ML estimates for possibly hypothetical materials (not simulated directly).

ML-HSE06 run on LuLiS2 (P3m1) finished: predicted band gap = 3.47 eV
ML-r2SCAN run on germanium (111) covered by ZrNi2Ga finished: interface energy = 0.14 J/m²
ML-r2SCAN run on RuPt3La2 (Pmc21) finished: bulk modulus = 131 GPa
ML-HSE06 with spin–orbit coupling run on junction between InGaAs (In content 75%) and aluminum arsenide, coherently strained to (001)-oriented GaSb (remark: this method failed a lab check) finished: hole barrier from the first layer into the second = 0.26 eV
an ML model of the study of adsorption in HSE06 (starting from r2SCAN+rVV10's structures) run on (10-15)-oriented Ga3InAl4Y4La4 surface (P-3m1) finished: adsorption energy of CO by HSE06 = -1.79 eV
ML-r2SCAN run on (01-12)-oriented Y2O6 surface (R-3c) finished: ionization potential = 5.56 eV
ML-r2SCAN+rVV10 run on Pd(001) on TiC(110) (rock salt structure) (remark: this method failed a lab check) finished: work of separation = 4.54 J/m²
ML-r2SCAN run on SmCu(CN2)2 (Pbcn), (100) surface finished: surface energy = 0.49 J/m²
ML-r2SCAN run on crystalline TiZrN2 on amorphous SiO2 (remark: a learned potential made the glass) finished: unrelaxed work of separation = 1.14 J/m²
ML-r2SCAN+rVV10 run on a-Ge30S18Sb32Te20 (remark: a learned potential made the glass) finished: formation energy = 0.01 eV/atom
ML-r2SCAN run on Ge2As2Se5 (P-3m1), neutral Se-site vacancy, Se-rich limit finished: defect formation energy = 1.09 eV
ML-r2SCAN+rVV10 run on Sn5Zr2Hf3N10 (P2) finished: energy of formation = -1.07 eV per atom
ML-r2SCAN with HSE06 band edges run on 4H-SiC (000-1) covered by rhodium dioxide (remark: this method failed a lab check) finished: electron barrier = 2.15 eV
ML-r2SCAN run on Hf (P6/mmm), dilute Si solute finished: heat of solution from its element = -0.58 eV
an ML model of a learned potential run on a-Si0.66Y0.23Al0.11O1.83 finished: density = 2.94 g/cm³
an ML model of the study of adsorption in HSE06 (starting from r2SCAN's structures) run on (021)-oriented AuNi2Pr2 surface (Cmmm) finished: adsorption energy of NH3 by HSE06 = -0.74 eV
ML-r2SCAN run on (10-11)-oriented V6Zr surface (R-3) finished: work function = 3.73 eV
ML-r2SCAN run on Ni4ScMgHf4 (Pmm2) finished: energy of formation = -0.35 eV per atom
ML-HSE06 with spin-orbit coupling run on SnAg2Zn4Te4S3 (Cm) finished: predicted band gap = 0.72 eV
ML-r2SCAN with HSE06's shift run on Ga67Si33 amorphous alloy (remark: a learned potential made the glass; this method failed a lab check) finished: predicted Tauc gap = 1.13 eV
ML-r2SCAN+rVV10 run on bilayer InSb2S4Cl (remark: this method failed a lab check) finished: work of separation = 0.412 J/m²
ML-r2SCAN+rVV10 with HSE06 band edges run on palladium (110) (Fm-3m)/zinc aluminate (110) (Fd-3m) Schottky contact (remark: this method failed a lab check) finished: electron barrier = 2.96 eV
ML-r2SCAN run on O in Pt at 900 K finished: free energy of segregation to grain boundaries = -0.46 eV
ML-r2SCAN on a learned potential's paths run on Ru3PdN (Pm-3m), N migration by the vacancy mechanism, path: the easiest finished: migration barrier = 2.65 eV
ML-HSE06 run on MnCs2Cl4 (I4/mmm) finished: predicted band gap = 5.47 eV
ML-r2SCAN with HSE06 band edges run on V6Mg10As4S35 (P21/c), vanadium-site vacancy, under the most favorable growth conditions for the defect (remark: further charges may be stable) finished: formation energy with Fermi level in mid gap = 1.92 eV
ML-r2SCAN run on a-Si0.51C0.39N0.1 (2.439 g/cc) (remark: a learned potential made the glass) finished: static dielectric constant = 11.7
ML-r2SCAN run on (110)-oriented Na2TbMoO8P surface (Ibca) finished: adsorption energy of OH by r2SCAN = 1.63 eV
ML-r2SCAN+rVV10 run on (01-18)-oriented Mg2Lu2Ge2Te surface (R-3m) finished: surface energy = 0.89 J/m²
ML-r2SCAN run on La3GeO2N3 (Fmm2) finished: static permittivity = 41.7
ML-r2SCAN run on VGaMg2N4 (Pmn21) finished: mean electron mass = 2.74 electron masses
ML-HSE06 run on NbCoSr3Se7 (P1) finished: predicted band gap = 0.85 eV